LiPdCrO4 (P4122), (110) surface
functional: ML-r2SCAN+U+rVV10
ionisation energy: 5.43 eV

Gd2Co3Si5 (Ibam), Si and Gd on each other's sites, charge: 0
functional: ML-DFT-r2SCAN
antisite pair formation energy (nearby sites): 3.48 eV

amorphous W0.77Zr0.19Ge0.04O0.95N1.21
functional: ML-DFT-r2SCAN
remark: a learned potential made the glass
static relative permittivity ε_r: 20.4

AlFe3Sb4O16 (No. 2)
functional: ML-r2SCAN, quasi-harmonic to first order
average linear CTE at 300 K (r2SCAN): 5.0 ×10⁻⁶ K⁻¹